Learned estimates of DFT results for materials that may not exist:

Be4CdS5 (space group I-4), temperature: 300
functional: ML-r2SCAN meta-GGA
κ_L (avg., isotopically pure, 300 K, r2SCAN-BTE): 15.8 W/(m·K)

Sc26Ti8In6N33 (space group P-3m1), neutral N vacancy, N-rich
functional: ML-r2SCAN meta-GGA
defect formation enthalpy ΔH_f: 2.79 eV

NiO12P3TiZn (space group R3c)
functional: ML-r2SCAN+U
shear elastic modulus: 49 GPa

Cs8Ga11 (space group R-3c), (02-21) surface plane
functional: ML-r2SCAN meta-GGA
workfunction: 1.90 eV

AgKTe (space group I-4m2), Ag self-interstitial (Ag_i)
functional: ML-DD-RSH-CAM
remark: further charges may be stable
donor level (1+/0) above E_v: 1.76 eV

AgLaSSe (space group P3m1)
functional: ML-HSE06 hybrid DFT
high-frequency dielectric constant ε_∞: 6.39

Ce5Al2Zn2 (space group R3)
functional: ML-r2SCAN meta-GGA
intraband plasma frequency: 1.21 eV

RuB26N27 (space group Cm)
functional: ML-r2SCAN+rVV10
effective mass of electrons: 7.6 m_0

Rb2Cu(H2As2O7)2·2H2O (space group P-1), (001) surface plane, from the bulk band edges
functional: ML-HSE06 hybrid DFT
ionization energy: 7.81 eV

Cu2MgOSiTe3 (space group Cm)
functional: ML-r2SCAN meta-GGA
shear elastic modulus: 23.8 GPa

LiRbSe3Th (space group Cmcm)
functional: ML-r2SCAN+rVV10
bulk modulus: 28.2 GPa

Na2O7Sn3 (space group Pnma), Na_Sn + Sn_Na antisite pair, charge: 0
functional: ML-r2SCAN meta-GGA
antisite pair formation energy (nearby sites): 2.48 eV